Neural-network predictions for materials that may not exist:

[ML-r2SCAN] amorphous SiO₂/HfO₂ interface modified by an oxide layer of 50 at.% Yb and 50 at.% V on a cation basis (remark: a learned potential made the glass; this method failed a lab check; the HfO2 is largely crystalline): Vth shift = -0.12 V
[ML-r2SCAN] Y₄Ta₃NbNi₆Sn₈Pt₂ in Pmn2₁, temperature: 300: Tr(κL)/3 of the isotopically pure material at 300 K (BTE, r2SCAN functional) = 6 W/mK
[ML-r2SCAN+rVV10 with HSE06 band edges] KTbS₂(10-14) contacted by Zr₂InN(0001), coincidence cell 2 (remark: this method failed a lab check; 4f levels left out): electron barrier height = 0.2 eV
[ML-r2SCAN] KAgXe₂F₁₄ in P2₁3: average electron effective mass = 8 mₑ
[ML-r2SCAN+rVV10] TlSbO₃ in P-31c: bulk modulus = 43 GPa
[ML-r2SCAN] Sr3Ir4Ge4 in Immm, (001) surface: surface energy = 1.0 J/m2
[ML-HSE06] In₂RuH₆ in Fm-3m: high-frequency relative permittivity = 6.6
[ML-r2SCAN+U] SrGdMnGeO₆ in P2₁: effective mass of holes = 1.5 mₑ
[ML-r2SCAN+rVV10 with HSE06 band edges] GaSb(110) on top of tetragonal SnS₂(001): valence-band edge of GaSb above that of SnS₂ = 1.9 eV
[ML-r2SCAN] crystalline W₃Ir on top of a-Al₂O₃ (remark: a learned potential made the glass): unrelaxed interfacial separation energy per unit area = 2.6 J/m2
[ML-r2SCAN+rVV10] PbWTe3 in P-1: bulk modulus = 30 GPa
[ML-PBEsol] Nb₆RuIn in Pm-3, (100) facet: surface energy = 2.5 J/m2
[ML-r2SCAN+rVV10 with HSE06 band edges] cubic CuI(110) contacted by Ni₃Si(110) (remark: this method failed a lab check): electron barrier height = 1.6 eV
[ML-r2SCAN+rVV10 with HSE06 band edges] monolayer arsenene on Tl(0001) (remark: this method failed a lab check): electron barrier height = 0.5 eV
[ML-r2SCAN] Ru2WO6 in P-421m: modulus of rigidity (G) = 102 GPa
[ML-HSE06] Ca4ThPd2C5 in C2/m: predicted band-gap energy = 0.0 eV
[ML-r2SCAN+U] LaBi7W2Te2O24 in P1: predicted band-gap energy = 2.6 eV
[ML-r2SCAN] Ta3B4 on Ga2AsSb(001): interfacial energy σ = 1.6 J/m2
[ML-r2SCAN] amorphous SiO₂/HfO₂ interface modified by an oxide layer of 50 at.% Ce and 50 at.% Dy on a cation basis (remark: a learned potential made the glass; this method failed a lab check; the HfO2 is largely crystalline): Vth shift = -0.44 V
[ML-r2SCAN] W₅Sn₃ in P6₃/mcm, (0001) facet: Ead of H using r²SCAN = -0.8 eV
[ML-r2SCAN] amorphous SiO₂/HfO₂ interface modified by an oxide layer of 75 at.% Nd and 25 at.% Tc on a cation basis (remark: a learned potential made the glass; this method failed a lab check; the HfO2 is largely crystalline): Vth shift = -0.47 V
[ML-r2SCAN] InAlAs₂(001)/GdB₂ interface: interfacial energy σ = 0.0 J/m2
[ML-r2SCAN] amorphous SiO₂/HfO₂ interface modified by an oxide layer of 75 at.% Pm and 25 at.% In on a cation basis (remark: a learned potential made the glass; this method failed a lab check; the HfO2 is largely crystalline): Vth shift = -0.46 V
[ML-r2SCAN] La₂O₂Se in I4/mmm, at 300 K: isotopically pure lattice thermal conductivity = 8 W/mK
[ML-r2SCAN+U] Cr₂Ru₂O₁₁ in R32 (remark: without LO-TO splitting): ω_max(Γ) = 973 cm-1
[ML-HSE06] GaCr₅S₈ in Cm, P substitutional on S (PS) (remark: further charges may be stable): E(0/−) - E_VBM = 0.4 eV
[ML-r2SCAN] PtAg₂Se₉ in P4/mmm: formation energy = 0.0 eV per atom
[ML-r2SCAN] BaNdO2 in R-3m (remark: 4f levels left out): predicted band-gap energy = 0.0 eV
[ML-r2SCAN+U] RbMnP2O7 in C2: average electron effective mass = 2.0 mₑ
[ML-r2SCAN+rVV10] BaAg₂SiSe₄ in I-42m: effective mass of holes = 0.4 mₑ
[ML-HSE06 + SOC] junction between Hg₀.₂₅Mg₀.₇₅S₀.₇₅Te₀.₂₅ and Mg₀.₁₈₇₅Zn₀.₈₁₂₅Se, (001) orientation, at the in-plane lattice constant of GaAs (remark: this method failed a lab check): conduction-band edge of Zn₀.₈₁₂₅Mg₀.₁₈₇₅Se above that of Hg₀.₂₅Mg₀.₇₅S₀.₇₅Te₀.₂₅ = 0.4 eV
[ML-r2SCAN and r2SCAN+rVV10] CdGeN₃H₆I₃ in C2: static dielectric constant κ = 7